Calculated results with some random noise added

hexagonal GaN, Li replacing a Ga atom beside In at a Ga site
functional: approximate HSE06
ε(0/-1) − E_V: 0.57 eV

polar orthorhombic HfO2, Lu on the Hf site
functional: approximate HSE06
transition level below conduction band (0/-1): 5.37 eV

tetragonal SnO, Na_Sn-Na_Sn complex
functional: approximate HSE06
binding energy for E_F pinned at mid-gap: -0.28 eV

ZB GaAs, Se_As substitution beside gallium replacing an arsenic atom
functional: approximate HSE06
position of the +1/0 level above the VBM: 0.58 eV